Predictions of a model fitted to DFT for real and hypothetical materials (not simulated directly).

Pnnm In4Te3(100) on P42/mnm MgF2(100); ML-r2SCAN+rVV10 with HSE06 band edges; valence offset (film less substrate): 6.6 eV
P3121 BaZnO2(10-10) on Fm-3m SrO(100); ML-r2SCAN+rVV10 with HSE06 band edges; valence offset (film less substrate): 0.0 eV
Pbca HfO2(001) on R-3m NaN3(01-12); ML-r2SCAN+rVV10 with HSE06 band edges; valence offset (film less substrate): -0.9 eV
hexagonal Al5C3N(0001) on a cubic AlSb(111)B substrate, lattice match 2; ML-r2SCAN+rVV10 with HSE06 band edges; valence offset (film less substrate): -1.4 eV